Surrogate-model predictions

cubic LiZn(110) on a tetragonal InGaAs2(100) [zincblende (110)] substrate by ML-r²SCAN+rVV10 (remark: this method failed a lab check: work of separation) => work of separation 1.74 J/m²
hexagonal NbB2(0001) on a hexagonal MgB2(10-10) substrate by ML-r²SCAN+rVV10 => work of separation 5.67 J/m²
Pnma Co2Si(001) on P42/mnm Ti2N(111) by ML-r²SCAN+rVV10 => work of separation 4.16 J/m²
P21/c Pd7Se2(001) on Pnma CoB(210) by ML-r²SCAN+rVV10 => work of separation 2.87 J/m²
P-4m2 AlInP2(112) [zincblende (110)] on Ia-3 La2O3(110) by ML-r²SCAN+rVV10 => work of separation 1.72 J/m²
C15 YPt2(111) on a hexagonal Ru(0001) substrate by ML-r²SCAN+rVV10 => work of separation 4.13 J/m²
fcc Co(111) on an orthorhombic YGe(001) substrate by ML-r²SCAN+rVV10 => work of separation 2.62 J/m²
Cmcm CaAg(001) on I4/mmm Y2BiO2(101) by ML-r²SCAN+rVV10 => work of separation 1.4 J/m²